Fe₆₄B₂₁Hf₇Bi₈ glass
functional: ML-r2SCAN meta-GGA
remark: a learned potential made the glass
average bond length: 2.547 angstrom

trigonal SnKTlCl₆ (#149)
functional: ML-r²SCAN+rVV10
mean atomic volume: 32.3 A^3/atom

tetragonal SiSn₃Hg₂Sb₁₂As₄ (#82)
functional: ML-r²SCAN+rVV10
cohesive energy including spin-orbit coupling: 2.71 eV/atom

film of MgWO₄(010) on cubic C(111)
functional: ML-r²SCAN+rVV10
dipole potential step across the interface: -1.55 eV